Estimated by a model fitted to DFT

ML-predicted r²SCAN+rVV10 gives a TbTe(100) (Fm-3m)/BiSe$_2$(10-1) (C2/m) stack (remark: this method failed a lab check: work of separation) a work of separation (WoS) of 1.2 J m⁻².
ML-predicted r²SCAN+rVV10 gives a WSi$_2$(110) (I4/mmm)/PdCu$_3$(111) (Pm-3m) stack a work of separation (WoS) of 3.8 J m⁻².